Estimated by a model fitted to DFT

{"compound": "Fm3̄m Ag (100)/Pca2₁ CoAsS (010)", "method": "estimated r²SCAN+rVV10", "remark": "this method failed a lab check: work of separation", "work of separation [J/m²]": 1.29}
{"compound": "Pm-3m MgPd(100) on Fm-3m Au(111)", "method": "estimated r²SCAN+rVV10", "work of separation [J/m²]": 2.72}
{"compound": "Pmmn Cu₃Sn (100)/P4/mbm Hf₃Ge₂ (100)", "method": "estimated r²SCAN+rVV10", "work of separation [J/m²]": 2.83}
{"compound": "Pmmn TaNi₃ (001)/Fm3̄m Ag (100)", "method": "estimated r²SCAN+rVV10", "work of separation [J/m²]": 2.74}
{"compound": "Ti (0001)–B-terminated rhombohedral MoB2-structured MoB₂ (0001) interface", "method": "estimated r²SCAN+rVV10", "remark": "this method has passed no lab check, and failed one on pairs that react", "work of separation [J/m²]": 7.57}
{"compound": "P6₃/mmc Tc (0001)/F4̄3m BeS (110)", "method": "estimated r²SCAN+rVV10", "remark": "this method failed a lab check: work of separation", "work of separation [J/m²]": 1.59}
{"compound": "Pm3̄m TmMg (100)/P4₂/nmc ZrO₂ (100)", "method": "estimated r²SCAN+rVV10", "remark": "this method failed a lab check: work of separation", "work of separation [J/m²]": 1.93}
{"compound": "I4/mmm NbPd₃ (112)/P2₁/c MoO₂ (101̄)", "method": "estimated r²SCAN+rVV10", "work of separation [J/m²]": 2.45}
{"compound": "P4/mmm TiAlN2(001) [rock salt (100)] on I-42d AgAlTe2(103)", "method": "estimated r²SCAN+rVV10", "remark": "this method failed a lab check: work of separation", "work of separation [J/m²]": 1.05}
{"compound": "R3̄m BaGeF₆ (101̄0)/C2/c LuNbO₄ (010)", "method": "estimated r²SCAN+rVV10", "work of separation [J/m²]": 0.57}
{"compound": "C2/c ZrMo₂O₈ (201̄)/I4̄2m Cu₂HgGeS₄ (001)", "method": "estimated r²SCAN+rVV10", "work of separation [J/m²]": 0.43}
{"compound": "P6/mmm FeSn (101̄0)/Pnma SnSe (100)", "method": "estimated r²SCAN+rVV10", "remark": "this method failed a lab check: work of separation", "work of separation [J/m²]": 0.8}
{"compound": "Pbcn W₂C (111)/R3̄m CuInO₂ (011̄2)", "method": "estimated r²SCAN+rVV10", "remark": "this method failed a lab check: work of separation", "work of separation [J/m²]": 2.35}
{"compound": "Y(0001) on Zr-ended CaZrO3(010) (orthorhombic perovskite structure)", "method": "estimated r²SCAN+rVV10", "remark": "this method failed a lab check: a work of adhesion's change between two substrates", "work of separation [J/m²]": 1.91}
{"compound": "Mg (0001)–SiO₂ (110) (rutile type) interface", "method": "estimated r²SCAN+rVV10", "remark": "this method failed a lab check: a work of adhesion's change between two substrates", "work of separation [J/m²]": 1}
{"compound": "R3̄m SrSn₂As₂ (0001)/Cmcm ZrSi₂ (021)", "method": "estimated r²SCAN+rVV10", "work of separation [J/m²]": 0.91}
{"compound": "Fddd TiSi₂ (111)/Fm3̄m CsH (110)", "method": "estimated r²SCAN+rVV10", "remark": "this method failed a lab check: work of separation", "work of separation [J/m²]": 0.65}
{"compound": "Fm3̄m Rb₂Te (111)/I4₁/amd ScVO₄ (100)", "method": "estimated r²SCAN+rVV10", "work of separation [J/m²]": 0.28}
{"compound": "Pm-3m MgPd(111) on F-43m AlP(100)", "method": "estimated r²SCAN+rVV10", "remark": "this method failed a lab check: work of separation", "work of separation [J/m²]": 2.43}
{"compound": "Pm3̄m YZn (100)/Fm3̄m SrCl₂ (110)", "method": "estimated r²SCAN+rVV10", "remark": "this method failed a lab check: work of separation", "work of separation [J/m²]": 0.7}
{"compound": "Pnnm Pd₂B (010)/P3̄m1 Sm₂O₂S (011̄1)", "method": "estimated r²SCAN+rVV10", "remark": "this method failed a lab check: work of separation", "work of separation [J/m²]": 0.98}
{"compound": "F4̄3m GaN (100)/Fm3̄m BaSe (100)", "method": "estimated r²SCAN+rVV10", "work of separation [J/m²]": 1.96}
{"compound": "P6/mmm SrPd5(0001) on Fm-3m YB12(111)", "method": "estimated r²SCAN+rVV10", "work of separation [J/m²]": 4.6}
{"compound": "P4/mmm TaRu (101)/P4₂/mnm MoO₂ (101)", "method": "estimated r²SCAN+rVV10", "work of separation [J/m²]": 3.2}